## Sc$_2$S$_3$ (001) (Fddd) on top of La$_2$O$_3$ (0001) (P$\bar{3}$m1), fit 2
ML-r²SCAN+rVV10 with HSE06 band edges results
valence band offset E$_v$(Sc$_2$S$_3$) − E$_v$(La$_2$O$_3$): 1.25 eV

## P-4m2 AlInAs2(100) [zincblende (110)] on I-42m Cu2HgSiTe4(110), fit 2
ML-r²SCAN+rVV10 with HSE06 band edges results
valence band offset E$_v$(AlInAs$_2$) − E$_v$(Cu$_2$HgSiTe$_4$): -0.24 eV

## R-3c InF3(01-12) on P312 SrGeTeO6(11-22)
ML-r²SCAN+rVV10 with HSE06 band edges results
valence band offset E$_v$(InF$_3$) − E$_v$(SrGeTeO$_6$): -1.95 eV

## CaCd$_2$Sb$_2$ (0001) (P$\bar{3}$m1) on top of HgCdTe$_2$ (100) (P$\bar{4}$m2) [zincblende (110)]
ML-r²SCAN+rVV10 with HSE06 band edges results
valence band offset E$_v$(CaCd$_2$Sb$_2$) − E$_v$(HgCdTe$_2$): 0.66 eV

## PbClF (001) (P4/nmm) on top of CdSe (111)A (F$\bar{4}$3m), fit 2
ML-r²SCAN+rVV10 with HSE06 band edges results
valence band offset E$_v$(PbClF) − E$_v$(CdSe): -2.27 eV

## BaMg$_2$Bi$_2$ (0001) (P$\bar{3}$m1) on top of AlInAs$_2$ (100) (P$\bar{4}$m2) [zincblende (110)]
ML-r²SCAN+rVV10 with HSE06 band edges results
valence band offset E$_v$(BaMg$_2$Bi$_2$) − E$_v$(AlInAs$_2$): 0.73 eV

## In$_4$Te$_3$ (010) (Pnnm) on top of NaN$_3$ (01$\bar{1}$2) (R$\bar{3}$m)
ML-r²SCAN+rVV10 with HSE06 band edges results
valence band offset E$_v$(In$_4$Te$_3$) − E$_v$(NaN$_3$): 2.05 eV

## ZnIn$_2$Se$_4$ (100) (I$\bar{4}$) on top of BaO (100) (Fm$\bar{3}$m)
ML-r²SCAN+rVV10 with HSE06 band edges results
valence band offset E$_v$(ZnIn$_2$Se$_4$) − E$_v$(BaO): -1.16 eV

## P42/mnm MgH2(110) on P-4m2 HgCdTe2(100) [zincblende (110)]
ML-r²SCAN+rVV10 with HSE06 band edges results
valence band offset E$_v$(MgH$_2$) − E$_v$(HgCdTe$_2$): -2.33 eV

## BaO (100) (Fm$\bar{3}$m) on top of BaTiO$_3$ (100) (P4mm), fit 2
ML-r²SCAN+rVV10 with HSE06 band edges results
valence band offset E$_v$(BaO) − E$_v$(BaTiO$_3$): 0.11 eV

## F-43m GaAs(100) on Pca21 HfO2(110)
ML-r²SCAN+rVV10 with HSE06 band edges results
valence band offset E$_v$(GaAs) − E$_v$(HfO$_2$): 3.82 eV

## P-3m1 SnS2(0001) on R-3c LaAlO3(10-14)
ML-r²SCAN+rVV10 with HSE06 band edges results
valence band offset E$_v$(SnS$_2$) − E$_v$(LaAlO$_3$): 0.20 eV